Neither calculated nor measured, every value below is a machine-learned model's estimate of what the named method would find. Some random noise has been added.

Question: For Sb at a site normally held by Si at the interface that Si(001) forms with K (remark: an idealized interface), what is the segregation energy in ML-r2SCAN? Answer: -2.2 eV.
For substitutional As at the interface between amorphous TiO2 and Si(001) (remark: an idealized interface; a learned potential made the glass), the interfacial segregation energy expected from ML-r2SCAN is -0.8 eV.
Evaluating the interface segregation energy (lowest-energy interface site minus semiconductor bulk site) for an interstitial O atom at the buried interface of Pb-covered SiGe(110) (remark: an idealized interface) with ML-r2SCAN gives -1.20 eV.
The entry for the ZrGe2/Ge(001) heterointerface hosting Sb on a host lattice site (remark: an idealized interface) records the ML-r2SCAN interfacial segregation energy as -1.4 eV.
Note that the ML-r2SCAN segregation energy (minimum dopant energy over interface sites minus its energy within the semiconductor) for an extra W atom between lattice sites at the Ge(111) face beneath a layer of NiSi (remark: an idealized interface) is -2.8 eV.
Question: For a substitutional Zn atom at the interface that SiGe(001) forms with Mo (remark: an idealized interface), what is the segregation energy per atom (most stable interface position minus a position inside the semiconductor) in ML-r2SCAN? Answer: -1.2 eV.
With the ML-r2SCAN functional, the segregation energy (negative when the best interface site is more stable than a site inside the semiconductor) for RuO2 (rutile type) on Ge(001) with an interstitial Co atom at the interface (remark: an idealized interface) works out to about -0.99 eV.
Estimated segregation energy (minimum dopant energy over interface sites minus its energy within the semiconductor) for one Sn atom in place of a host Si atom at the junction of Li and SiGe(110) (remark: an idealized interface) (ML-r2SCAN): -0.7 eV.
In this work, the segregation energy for the As_Si substitutional defect in the interfacial region of Sc3Si5/Si(001) (remark: an idealized interface) at the ML-r2SCAN level is -0.89 eV.
Applied to the Zn_Si substitutional defect at the Si(001) face beneath a layer of PtGe2 (remark: an idealized interface), ML-r2SCAN gives the interface segregation energy (lowest-energy interface site minus semiconductor bulk site) as about -1.5 eV.
ML-r2SCAN puts the interfacial segregation energy for substitutional Zn at an interface site in the Hf4CuSi4/Si(110) stack (remark: an idealized interface) at -1.9 eV.
